ML-estimated heat of formation of Rb2V4O11 is -2.4 eV per atom at RT.
ML-estimated heat of formation of Nb3.21Ni9.79 is -0.36 eV per atom at RT.